crystal  symmetry  functional  wavelength (dip in reflectance) [nm]
Au15 Ba4 Bi6 Ge3 Pd2  #63  ML-r2SCAN+rVV10  517
Al1 Hg2 Sn3  #38  ML-r2SCAN  574
Ga1 Mg1 Si2  #99  ML-r2SCAN  588
Al2 In1 Mg3 Ni1 P1  #8  ML-r2SCAN  584
Ir1 Mg1 Pd1 Zr1  #216  ML-r2SCAN  493
Ba1 Cu1 Pd1 Si1  #160  ML-r2SCAN  407
Au2 Ca5 Sn1  #140  ML-r2SCAN  606
Co1 In1 Rh1 Ru1  #216  ML-r2SCAN  490